formula & space group & system & functional & result \\
\hline
cubic IrSnAl$_{2}$ZrLi & F-43m, cubic & temperature: 300 & ML-DFT-r2SCAN & direction-averaged phonon thermal conductivity of the isotopically pure crystal at 300 K from the Boltzmann transport equation with r2SCAN 8.8 W/mK \\
InAl4As5 & R3m & temperature: 300 & ML-DFT-r2SCAN & direction-averaged phonon thermal conductivity of the isotopically pure crystal at 300 K from the Boltzmann transport equation with r2SCAN 28.1 W/mK \\
triclinic TlMnO$_{5}$As & P-1, triclinic & at 300 kelvin & ML-r2SCAN+U & lattice thermal conductivity without isotope scattering 2.09 W/mK \\
ScBi3Te6 & C2/m & temperature: 300 & ML-r2SCAN+rVV10 & direction-averaged phonon thermal conductivity of the isotopically pure crystal at 300 K from the Boltzmann transport equation with r2SCAN 1.20 W/mK \\